Properties predicted by machine learning (not first-principles results):

La4H12YKO12Ba (space group P1); ML-r2SCAN+rVV10 and r2SCAN; absolute value of the hydrostatic piezoelectric charge coefficient: 1.1 pC/N
LiSnGaS3 (space group Cm); ML-DFT-r2SCAN; absolute value of the hydrostatic piezoelectric charge coefficient: 9.2 pC/N
Sb3B7O13Cl (space group F-43c); ML-r2SCAN+U and HSE06; absolute value of the hydrostatic piezoelectric charge coefficient: 1.5 pC/N
Ta3B7O13Cl (space group F-43c); ML-r2SCAN+U and HSE06; absolute value of the hydrostatic piezoelectric charge coefficient: 0.2 pC/N
BaIn4O7 (space group Pmn2_1); ML-DFT-r2SCAN; absolute value of the hydrostatic piezoelectric charge coefficient: 21.5 pC/N
Cd3GeO5 (space group R3m); ML-DFT-r2SCAN; absolute value of the hydrostatic piezoelectric charge coefficient: 2.0 pC/N
Ra4Ti3O10 (space group Fmm2); ML-DFT-r2SCAN; absolute value of the hydrostatic piezoelectric charge coefficient: 28.4 pC/N
Ta2Fe3GaAs (space group R3m); ML-r2SCAN+rVV10 and r2SCAN; absolute value of the hydrostatic piezoelectric charge coefficient: 0.3 pC/N
SrCaTbBiO6 (space group P2_1); ML-r2SCAN+rVV10 and r2SCAN; absolute value of the hydrostatic piezoelectric charge coefficient: 1.5 pC/N
Be5ZnTe3Se2S (space group Cm); ML-DFT-r2SCAN; absolute value of the hydrostatic piezoelectric charge coefficient: 0.5 pC/N
HfMg3Ti2N6 (space group P31m); ML-DFT-r2SCAN; absolute value of the hydrostatic piezoelectric charge coefficient: 8.3 pC/N
Na2SrGeO4 (space group Pc); ML-DFT-r2SCAN; absolute value of the hydrostatic piezoelectric charge coefficient: 2.8 pC/N
Gd7ScO12 (space group I2_12_12_1); ML-r2SCAN and HSE06; absolute value of the hydrostatic piezoelectric charge coefficient: 0.1 pC/N
KSbClF3 (space group I-42m); ML-DFT-r2SCAN; absolute value of the hydrostatic piezoelectric charge coefficient: 0.0 pC/N
HgBe2Se3 (space group Cc); ML-r2SCAN+rVV10 and r2SCAN; absolute value of the hydrostatic piezoelectric charge coefficient: 0.5 pC/N
Ca2Tb3CuSn5S13 (space group P1); ML-DFT-r2SCAN; absolute value of the hydrostatic piezoelectric charge coefficient: 13.0 pC/N
Y3FeGaTe7 (space group P6_3); ML-r2SCAN and HSE06; absolute value of the hydrostatic piezoelectric charge coefficient: 6.7 pC/N
AlIr(OH)6 (space group P21); ML-DFT-r2SCAN; absolute value of the hydrostatic piezoelectric charge coefficient: 3.8 pC/N
SnAl4O7 (space group Pmn2_1); ML-DFT-r2SCAN; absolute value of the hydrostatic piezoelectric charge coefficient: 15.5 pC/N
Ag2CdSiS4 (space group Pc); ML-r2SCAN+rVV10 and r2SCAN; absolute value of the hydrostatic piezoelectric charge coefficient: 0.8 pC/N
Ba3Pb2(BO3)3I (space group C222_1); ML-DFT-r2SCAN; absolute value of the hydrostatic piezoelectric charge coefficient: 0.0 pC/N
CdTePS2 (space group C2); ML-r2SCAN+rVV10 and r2SCAN; absolute value of the hydrostatic piezoelectric charge coefficient: 6.0 pC/N
Mg2Sn2AsP3 (space group C2); ML-r2SCAN+rVV10 and r2SCAN; absolute value of the hydrostatic piezoelectric charge coefficient: 0.2 pC/N
NaTl3Mo2O8 (space group P63mc); ML-DFT-r2SCAN; absolute value of the hydrostatic piezoelectric charge coefficient: 10.5 pC/N
PbCaCr2O8 (space group I-4m2); ML-DFT-r2SCAN; absolute value of the hydrostatic piezoelectric charge coefficient: 0.2 pC/N
Li3PO4 (lithium phosphate) (space group P6_3); ML-DFT-r2SCAN; absolute value of the hydrostatic piezoelectric charge coefficient: 0.3 pC/N
Al2AsSb (space group I-42d); ML-DFT-r2SCAN; absolute value of the hydrostatic piezoelectric charge coefficient: 0.0 pC/N
CdGa4P4S (space group R3m); ML-r2SCAN+rVV10 and r2SCAN; absolute value of the hydrostatic piezoelectric charge coefficient: 0.3 pC/N
Ca4Sb2Te (space group I-42d); ML-r2SCAN+rVV10 and r2SCAN; absolute value of the hydrostatic piezoelectric charge coefficient: 0.0 pC/N
Ag2Dy2TeO3 (space group Cm); ML-r2SCAN+rVV10 and r2SCAN; absolute value of the hydrostatic piezoelectric charge coefficient: 1.1 pC/N
NaInTeS2 (space group Cmc2_1); ML-DFT-r2SCAN; absolute value of the hydrostatic piezoelectric charge coefficient: 8.3 pC/N
Cd4Zn9Mn2Ge3S18 (space group I-42d); ML-r2SCAN+rVV10 and r2SCAN; absolute value of the hydrostatic piezoelectric charge coefficient: 0.0 pC/N